## cubic O7 Te1 Zn4(110) slab (No. 216)
ML-r2SCAN results
E − E_VBM of occupied surface states: 0.40 eV

## orthorhombic Ge1 S3 Se1 (No. 63)
ML-r2SCAN + SOC results
valence-band linear Rashba/Dresselhaus spin-splitting coefficient: 0.000 eV Å

## ThSi9Al4 (Ima2)
ML-r2SCAN results
crystal density: 3.7 g/cm^3

## Pr10Mg4Zr8Si15 (F-43m)
ML-r2SCAN results
zero-point vibrational energy (ZPVE): 35 meV atom⁻¹

## tetragonal Ca4 Ga1 In3 (No. 123)
ML-r2SCAN results
density of states at the Fermi energy: 0.42 per eV per atom

## orthorhombic Sc1 Zn1 Zr2 (No. 69)
ML-r2SCAN results
E_coh (SOC): 4.3 eV/atom

## rhombohedral Na3 Se8 Y3 Zr1 (No. 166)
ML-r2SCAN shifted to the HSE06 gap results
static electronic birefringence: 0.19

## tetragonal Co5 Fe2 Ni1 (No. 139)
ML-r2SCAN results
ħω_p (intraband, unscreened): 6.7 eV

## triclinic F7 Sb1 Sr1 (No. 2)
ML-r2SCAN results
frequency of the strongest IR mode: 598 cm^-1

## trigonal Cu8 Hf1 Pt1 Rh1 Sc4 Si2 (No. 156)
ML-r2SCAN results
remark: probably metallic, and in good metals electrons carry most of the heat
lower limit of lattice thermal conductivity: 1.0 W/m-K

## orthorhombic Ge1 In2 Pd6 (No. 65)
ML-r2SCAN results
imaginary part of the relative permittivity at 633 nm: 16

## Bi16SnO19(SO3)7 (P1)
ML-HSE06 results
crystal density: 7.5 g/cm^3

## Y2O3(110) (bixbyite type)–Ag(111) interface
ML-r2SCAN+rVV10 results
interlayer distance at the interface: 2.5 angstrom

## orthorhombic Gd1 O4 Pd1 Rb2 (No. 38)
ML-HSE06 results
estimated direct gap E_g^dir: 1.7 eV

## monoclinic Ga2 In1 Sr8 (No. 12)
ML-r2SCAN results
single-crystal elastic constant C44: 17 GPa

## orthorhombic Ba1 Ge1 O2 (No. 21)
ML-r2SCAN+rVV10 results
energy separation between the two lowest conduction bands: 0.5 eV